Machine-learning estimates, not calculations

{"compound": "tetragonal CuGaS2(103) covered by orthorhombic CrB(111)", "method": "ML-r2SCAN+rVV10", "remark": "this method failed a lab check: work of separation", "ideal work of separation [J/m²]": 1.8}
{"compound": "P42/n Hf3Ge(110) on Pm-3m MgAu(110)", "method": "ML-r2SCAN+rVV10", "ideal work of separation [J/m²]": 3.1}
{"compound": "rhombohedral RbLuS2(0001) covered by MAX-phase Ti2GaN(0001)", "method": "ML-r2SCAN+rVV10", "remark": "this method failed a lab check: work of separation", "ideal work of separation [J/m²]": 0.3}
{"compound": "CsCl-type PrHg(110) covered by fcc Au(111)", "method": "ML-r2SCAN+rVV10", "ideal work of separation [J/m²]": 2.4}
{"compound": "cubic HoTl(110) covered by hexagonal Ta3AlC2(0001)", "method": "ML-r2SCAN+rVV10", "ideal work of separation [J/m²]": 3.3}
{"compound": "orthorhombic LaGaO3(100) covered by orthorhombic CaTiO3(100)", "method": "ML-r2SCAN+rVV10", "ideal work of separation [J/m²]": 2.8}
{"compound": "cubic RuSi(110) covered by trigonal Co2AlSi2(11-20)", "method": "ML-r2SCAN+rVV10", "remark": "this method failed a lab check: work of separation", "ideal work of separation [J/m²]": 4}
{"compound": "orthorhombic ScAlN2(010) [wurtzite (10-10)] covered by hexagonal NbSi2(10-10)", "method": "ML-r2SCAN+rVV10", "remark": "this method failed a lab check: work of separation", "ideal work of separation [J/m²]": 3}
{"compound": "L12 NbIr3(111) covered by TaN(10-10) (P-6m2)", "method": "ML-r2SCAN+rVV10", "ideal work of separation [J/m²]": 2.6}
{"compound": "Cmcm HfGe2(010) on Fdd2 Ag2O3(010)", "method": "ML-r2SCAN+rVV10", "remark": "this method failed a lab check: work of separation", "ideal work of separation [J/m²]": 9.3}
{"compound": "rhombohedral Pd20Te7(01-12) covered by cubic BaNbO3(110)", "method": "ML-r2SCAN+rVV10", "ideal work of separation [J/m²]": 1.5}
{"compound": "orthorhombic LiC(011) covered by rhombohedral RbIO3(11-20)", "method": "ML-r2SCAN+rVV10", "ideal work of separation [J/m²]": 0.6}
{"compound": "orthorhombic SrGd2O4(001) covered by cubic ZnSe(110)", "method": "ML-r2SCAN+rVV10", "ideal work of separation [J/m²]": 0.6}
{"compound": "F-43m AlP(111)A on Immm Sr2PdO3(101)", "method": "ML-r2SCAN+rVV10", "ideal work of separation [J/m²]": 1.7}
{"compound": "rhombohedral NiS(02-21) covered by bcc Cr(110)", "method": "ML-r2SCAN+rVV10", "ideal work of separation [J/m²]": 3.7}
{"compound": "cubic LaS(100) covered by rhombohedral PdCoO2(01-12)", "method": "ML-r2SCAN+rVV10", "ideal work of separation [J/m²]": 2.6}